Estimated by a model fitted to DFT

1. AgMg(110)–NaCl(110) interface: ML-r²SCAN+rVV10 (remark: this method failed a lab check: a work of adhesion's change between two substrates) work of separation 0.5 J/m²
2. Ti(0001)/Ni3C(01-12) junction: ML-r²SCAN+rVV10 work of separation 5.3 J/m²
3. ScVO4(110)/YPO4(110) junction: ML-r²SCAN+rVV10 work of separation 1.5 J/m²
4. CoSn(20-21)/V2GaC(0001) junction: ML-r²SCAN+rVV10 work of separation 4.1 J/m²
5. NiB(010)/YMg(100) junction: ML-r²SCAN+rVV10 work of separation 3 J/m²
6. Zr5Te4(100)/CuAlS2(110) junction: ML-r²SCAN+rVV10 (remark: this method failed a lab check: work of separation) work of separation 0.8 J/m²
7. Pmmn Cu3Al(100) on P3121 BeF2(10-10): ML-r²SCAN+rVV10 (remark: this method failed a lab check: work of separation) work of separation 0.8 J/m²
8. BaS3(001)/NaHF2(01-12) junction: ML-r²SCAN+rVV10 work of separation 0.3 J/m²